## amorphous HfO2/CaSn interface
ML-DFT-r2SCAN results
remark: a learned potential made the glass; this method failed a lab check
metal gate effective work function: 3.28 eV

## Au(001)/WSi2(101) interface
ML-r2SCAN+rVV10 results
remark: this method failed a lab check
work of interfacial separation per unit area: 2.84 J/m2

## Sr7La16ZnSn8O48 [P-1]
ML-DFT-HSE06 results
formation energy per atom: -2.84 eV per atom

## Ru(10-11)–ML ZrNCl interface
ML-r2SCAN+rVV10 with HSE06 band edges results
remark: this method failed a lab check
n-SBH: 0.08 eV

## diantimony triselenide [P2_1/c], V_{Se} defect, in the growth that favours it most
ML-r2SCAN+rVV10 with HSE06 band edges results
remark: further charges may be stable
formation energy (EF = Eg/2): 0.92 eV

## LaAl0.25Lu0.75O3/KTa0.5Sb0.5O3 heterojunction on K0.5Na0.5NbO3(001)
an ML model of a dielectric-dependent hybrid with spin–orbit coupling results
remark: this method failed a lab check
barrier height for holes going from LaAl0.25Lu0.75O3 to KTa0.5Sb0.5O3: 0.98 eV

## Ba0.5Pb0.5Hf0.25Ti0.75O3/AgNbO3 heterojunction on BaTi0.25Ge0.75O3(001)
an ML model of a dielectric-dependent hybrid with spin–orbit coupling results
remark: this method failed a lab check
barrier height for holes going from Ba0.5Pb0.5Hf0.25Ti0.75O3 to AgNbO3: -0.05 eV

## Al5As3SeS2 [Pmc2_1], (010) face
ML-r2SCAN+rVV10 results
surface energy per unit area: 0.64 J/m2

## LiSnAlO4 [Imma]
ML-r2SCAN+U results
CBM effective mass: 0.42 m0

## Mg4TeSe3 [R3m]
ML-DFT-r2SCAN results
CBM effective mass: 0.231 m0

## amorphous Zr77P23 oxide
ML-r2SCAN+rVV10 results
remark: a learned potential made the glass
dens.: 4.71 g/cm3

## SbAu [Pm-3m], (210) surface
ML-DFT-PBEsol results
E_vac − EF: 4.62 eV

## Hf3TiO8 [P1]
ML-DFT-r2SCAN results
direction-averaged coefficient of linear thermal expansion (CLTE) at 300 K: 7.6 10⁻⁶/K

## YVSi3 [P6_3/mmc], (21-30) face
ML-r2SCAN+rVV10 results
E_vac − EF: 4.24 eV

## Mg4ZrN4 [I-4]
ML-DFT-r2SCAN results
formation energy per atom: -1.03 eV per atom

## platinum disulphide [P-3m1], at 300 K
ML-r2SCAN+rVV10 results
lattice contribution to thermal conductivity in the isotopically pure limit: 97 W m-1 K-1